Surrogate-model predictions for materials that may not exist (not first-principles results)

[ML-HSE06 + SOC] In0.8125Ga0.1875P0.625Sb0.375–InP heterointerface on a (001) InP substrate (remark: this method failed a lab check): valence-band edge of In0.8125Ga0.1875P0.625Sb0.375 above that of InP = 0.79 eV
[ML-r2SCAN] RuCoTaMg (space group F-43m): E_f = -0.22 eV atom⁻¹
[ML-DD-RSH-CAM] Ge7Si9 (space group Pm), Tb on Ge's site (remark: further charges may be stable; 4f levels left out): charge-state transition level (0/-1) referenced to the VBM = 0.16 eV
[ML-r2SCAN+rVV10 with HSE06 band edges] monoclinic BaBiO3 (111)/zircon-type TaBO4 (100) heterostructure: valence-band edge of BaBiO3 above that of TaBO4 = 1.89 eV
[ML-r2SCAN] SnAuNi2(001) surface (space group Pmm2): surface energy γ = 1.05 J m-2
[ML-r2SCAN+rVV10] L12 Ni3Si (100)/hexagonal LaZn5 (0001) interface (remark: this method failed a lab check): work of separation W_sep = 4.34 J m-2
[ML-r2SCAN+U and HSE06] MnNiAs2O7 (space group C2): high-frequency dielectric constant ε∞ = 3.40
[ML-r2SCAN] Y2LaZr (space group P4mm): estimated E_gap = 0.00 eV
[ML-r2SCAN+D3] glassy Se0.34Ge0.27Te0.23As0.16 (remark: a learned potential made the glass): form. energy = -0.03 eV atom⁻¹
[ML-r2SCAN+rVV10] Mg3Ca4H7F7 (space group P213): valence-band hole effective mass = 5.4 m_0
[ML-HSE06 + SOC] Si0.90625Sn0.09375/Si0.6875Ge0.3125 on Si0.03125Ge0.96875(001) (remark: this method failed a lab check): valence-band edge of Si0.90625Sn0.09375 above that of Si0.6875Ge0.3125 = -0.05 eV
[ML-r2SCAN+U and HSE06] Ni3V4(PO4)6 (space group P-1): static εr = 8.8
[ML-r2SCAN] Cd2PdY (space group Cmcm): bare plasma frequency ωpl = 4.20 eV
[ML-r2SCAN+rVV10 with HSE06 band edges] P-3m1 ZrSe2(0001) on Fd-3m MgIn2S4(100): valence-band edge of ZrSe2 above that of MgIn2S4 = 1.61 eV
[ML-r2SCAN+rVV10] monoclinic Ni3Sn4 (100)/orthorhombic Sr2Sn (100) interface (remark: this method failed a lab check): work of separation W_sep = 1.89 J m-2
[ML-r2SCAN with HSE06's shift] glassy Te0.33Se0.31Sn0.22Sb0.14 (remark: a learned potential made the glass; this method failed a lab check): estimated Tauc-plot optical bandgap = 0.61 eV
[ML-r2SCAN] glassy tin titanium oxide (Ti/(Sn+Ti) = 0.13) (remark: a learned potential made the glass): εs = 15.6
[ML-r2SCAN] GaBiO3(111) surface (space group C2/c): ionisation energy = 5.82 eV
[ML-r2SCAN] ZnRbH3 (space group P212121): E_f = -0.23 eV atom⁻¹
[ML-HSE06 + SOC] HgxMg1−xS (x = 0.0625)–In0.25Al0.75As0.875P0.125 heterointerface on a (001) InAs0.3125P0.6875 substrate (remark: this method failed a lab check): conduction-band edge of In0.25Al0.75As0.875P0.125 above that of Hg0.0625Mg0.9375S = 0.05 eV
[ML-r2SCAN] Sc5Fe2Sb4Pd (space group C2/c): resistivity ρ at 300 K = 118 micro-ohm cm
[ML-r2SCAN+rVV10] ZnCu3O4(112) surface (space group P42/mmc), from the bulk band edges: ionisation energy = 5.38 eV
[ML-r2SCAN, quasi-harmonic to first order] ZrBeMgSiN4 (space group Pc): direction-averaged linear expansion coefficient αL(300 K) computed with the r2SCAN functional = 4.6 ×10⁻⁶ K⁻¹
[an ML model of the study of adsorption in HSE06+D4 (starting from r2SCAN's structures)] CdGeO3 (space group R-3), (01-12) surface: H adsorption energy (HSE06+D4) = -0.32 eV
[ML-r2SCAN+D3] glassy Te0.52S0.25Ga0.12Sb0.11 (remark: a learned potential made the glass): estimated gap without tail states = 1.03 eV
[ML-r2SCAN+rVV10] YC3N5 (space group P-421c): modulus of rigidity (G) = 36.1 GPa
[ML-r2SCAN+rVV10] cubic La (111)/Fe (100) (Fm-3m) interface (remark: this method failed a lab check): work of separation W_sep = 2.63 J m-2
[ML-r2SCAN] Cr2CsPO10 (space group P-1): E_f = -1.69 eV atom⁻¹
[ML-PBEsol] Zn2Ni3Mg2 (space group R3m): E_f = -0.17 eV atom⁻¹
[ML-r2SCAN with HSE06 band edges] ScNdO3 (space group R-3c), Mg_Nd, at the defect's most favorable μ limit (remark: further charges may be stable): formation energy with the Fermi level at midgap = 0.24 eV
[ML-HSE06] CaPr2BaO5(114) surface (space group I4/mcm), from the bulk band edges (remark: 4f levels left out): ionisation energy = 4.91 eV
[ML-DD-RSH-CAM] Mo2Ba4LiN7 (space group P2/c), C_N (remark: further charges may be stable): charge-state transition level (+1/0) referenced to the VBM = 0.92 eV